Compound  Symmetry  Case  Method  Energy cost of swapping two nearby atoms [eV]
Ni15Bi14As21  Im-3m  As and Ni on each other's sites, charge: 0  ML-DFT-r2SCAN  2.0
Al6WO12  R-3  Al and W on each other's sites, charge: 0  ML-DFT-r2SCAN  1.8